Surrogate-model predictions

Within ML-HSE06, substitutional Na on the C site paired with Sc occupying one Si site at nearest-neighbour distance in 4H-SiC is found to have a complex binding energy with E_F at mid-gap of 1.21 eV.

N substituting for C and one Nb atom in place of a host C atom on neighbouring sites in diamond was studied in ML-predicted HSE06, where its fixed-charge binding energy for N_C(-1) + Nb_C(0) → N_C–Nb_C(-1) equals 3.11 eV.

Within ML-predicted HSE06, the nearest-neighbour pair of In occupying one Ge site and Li at a site normally held by Ge in diamond-cubic Ge (Fd-3m) is found to have a binding energy for all-neutral constituents of 0.88 eV.

Within estimated HSE06, a Ga atom occupying a Hf site next to interstitial H in Hf0.5Zr0.5O2 in hafnia's polar orthorhombic form, with Hf and Zr in alternate (001) planes is found to have a charge-neutral pair binding energy of 5.02 eV.

Within ML-HSE06, a nearest-neighbor pair of a Li_i interstitial and an extra, interstitial iron atom in diamond cubic Si (Fd-3m) is found to have a binding energy (positive if they attract) (between neutral defects) of 0.17 eV.

Within ML-predicted HSE06, the first-neighbour pair formed by the F_O substitutional defect and Ag on the Mg sublattice in rock-salt MgO is found to have a binding energy for E_F pinned at mid-gap of 0.83 eV.

Within surrogate HSE06, the Cl_O-K_Al complex in alpha-Al2O3 is found to have an energy lowering upon pairing, Cl_O(+1) + K_Al(-2) → Cl_O–K_Al(-1) of 1.65 eV.

Y at a site normally held by Ga immediately neighbouring Cd at a site normally held by Ga in wurtzite GaN (P63mc) was studied in ML-estimated HSE06, where its binding energy (attraction positive) for Cd_Ga(0) + Y_Ga(0) → Cd_Ga–Y_Ga(0) equals 0.04 eV.

Within ML-estimated r2SCAN, interstitial Ca [+2] in WSe2 (bulk 2H) is found to have an activation energy for migration of 1.5 eV.

Within ML-predicted HSE06, N occupying one O site as a nearest neighbour of O on the Zr sublattice in monoclinic ZrO2 is found to have a binding energy of the -3 complex of 0.47 eV.

A single Te atom replacing O immediately neighbouring the Ti_Hf substitutional defect in monoclinic HfO2 (P21/c) was studied in estimated HSE06, where its complex binding energy with E_F at the conduction band's bottom equals 0.68 eV.

Within ML-HSE06, interstitial Al beside a Si_Al substitution in wurtzite AlN is found to have a fixed-charge binding energy (q = 0) of 2.07 eV.

A nearest-neighbor pair of a Ti_In substitution and Mn on the In site in bixbyite In2O3 was studied in surrogate HSE06 (remark: shallow levels aren't counted), where its ε(+2/+1) referenced to the valence band edge equals 1.12 eV.

Within ML-predicted HSE06, a complex of Ti occupying one Ga site and the Ti_Ga substitutional defect at nearest-neighbour separation in β-Ga2O3 (remark: shallow levels aren't counted) is found to have a +1/0 ionization level above the VBM of 3.63 eV.

Nb on Si's site next to Te on N's site in β-Si3N4 was studied in surrogate HSE06 (remark: shallow levels aren't counted), where its thermodynamic +2/+1 level above the valence band equals 2.24 eV.

The As_Si substitutional defect with the C-on-N substitution as its nearest neighbour in orthorhombic Si2N2O was studied in ML-HSE06, where its binding energy (positive if they attract) (As_Si(-1) + C_N(-1) → As_Si–C_N(-2)) equals -0.38 eV.

The nearest-neighbour pair of a single Be atom replacing Y and a vacant O site in bixbyite Y2O3 was studied in estimated HSE06, where its stabilization energy of the pair in Be_Y(-1) + v_O(+1) → Be_Y–v_O(0) equals 1.03 eV.

An interstitial O atom paired with Se substituting for As at nearest-neighbour distance in zinc-blende GaAs was studied in ML-estimated HSE06, where its charge-neutral pair binding energy equals 0.11 eV.

P on O's site next to Sn on La's site in A-La2O3 was studied in surrogate HSE06 (remark: shallow levels aren't counted), where its transition level below conduction band (-2/-4) equals 0.33 eV.

Within ML-estimated r2SCAN, the +3 state of Co atom at an interstitial site in GeO2 (rutile) is found to have a migration barrier of 2.33 eV.

Within ML-HSE06, As on N's site next to interstitial O in h-BN (remark: shallow levels aren't counted) is found to have a thermodynamic charge transition level (0/-1) from the valence band of 3.6 eV.

F in place of one S atom beside Be substituting for Mo in bulk 2H-MoS2 was studied in ML-estimated HSE06 (remark: shallow levels aren't counted), where its transition level above valence band (-1/-2) equals 0.74 eV.

Within estimated HSE06, the B_Be-Ge_Be pair in α-BeO is found to have a binding energy when E_F lies at the conduction band's bottom of -0.87 eV.

A nearest-neighbor pair of a C interstitial and Y in place of one Ca atom in CaF2 (Fm-3m) was studied in ML-predicted HSE06, where its fixed-charge binding energy for Y_Ca(+1) + C_i(+1) → Y_Ca–C_i(+2) equals -0.35 eV.